| crystal | symmetry | system | theory | remark | result |
|---|---|---|---|---|---|
| a-HfO2/Ta3Rh interface | - | - | ML-r²SCAN | a learned potential made the glass; this method failed a lab check | eWF 3.79 eV |
| ZrPtF6 | P2/c, No. 13 | - | ML-PBE0 | - | static ε_r 6.32 |
| hexagonal Zr(0001) contact on antifluorite K2Te(110) | - | - | ML-r2SCAN+rVV10 with HSE06 band edges | this method failed a lab check | Schottky barrier to the conduction band 0.22 eV |
| RhCuHf2(111) slab | Fm-3m, No. 225 | - | ML-r2SCAN+rVV10 | - | surface energy γ 2.18 J/m^2 |
| single-layer PtTe2 on a Mo(110) electrode | - | - | ML-r2SCAN+rVV10 with HSE06 band edges | this method failed a lab check | Schottky barrier to the conduction band 1.01 eV |
| Tb16GaP15 | Im-3m | - | ML-r²SCAN | 4f levels left out | predicted VBM–CBM gap 0.00 eV |
| HoHf2Ga4(001) slab | I4/mmm, No. 139 | - | ML-r²SCAN | - | vacuum work function 3.45 eV |
| KBaV2PO9 | P-1 | - | ML-HSE06 | - | predicted VBM–CBM gap 4.73 eV |
| Zn5NiMoAu | Cmcm, No. 63 | - | ML-r²SCAN | - | plasma energy 3.68 eV |
| Sr3C4 | P4/mnc, No. 128 | - | ML-r²SCAN | - | predicted VBM–CBM gap 0.59 eV |
| GaTe | C2/m | interstitial P | an ML model of the study of a defect (r2SCAN+rVV10, against HSE06's band edges) | further charges may be stable | E_f(defect) at E_F = (E_V + E_C)/2 for the most favorable chemical potentials 2.09 eV |
| ordered KNa0.5Li0.5S(100) slab | Ibam, No. 72 | - | ML-r2SCAN+rVV10 | - | VBM depth below vacuum 3.50 eV |